Sc2ZnO4 (space group Fd-3m), O vacancy (V_O)
functional: ML-HSE
remark: further charges may be stable
E(+/0) - E_VBM: 3.31 eV

copper metavanadate (space group P-1), neutral O vacancy (Vac_O), O-rich
functional: ML-r²SCAN
formation enthalpy: 2.90 eV

Ti3Pb2O8 (space group C2/m), substitutional Cu on the Pb site (Cu_Pb)
functional: an ML model of the study of a defect (r²SCAN+rVV10, against HSE06's band edges)
remark: further charges may be stable
E_f(defect) at E_F = (E_V + E_C)/2 for the most favorable chemical potentials: 0.72 eV

N-terminated diamond(111) with an YCu2 overlayer
functional: ML-r²SCAN
interfacial energy γ: 3.87 J m-2

a-Al2O3–Ta2O5–Nb2O5–SiO2 (66.7 mol% Al2O3, 16.2 mol% Ta2O5, 7.6 mol% Nb2O5, 9.5 mol% SiO2)
functional: ML-r²SCAN+rVV10
remark: a learned potential made the glass
density ρ: 4.44 g cm⁻³

fcc indium, dilute-limit Zn incorporation
functional: ML-r²SCAN
E_sol relative to the pure solute element: 0.40 eV

mercury(II) molybdate (space group I41/a), substitutional N on the O site (N_O)
functional: ML-HSE
remark: further charges may be stable
E(0/−) - E_VBM: 1.59 eV

strontium disilicide (space group Cmcm)
functional: ML-r²SCAN
ħω_p: 3.84 eV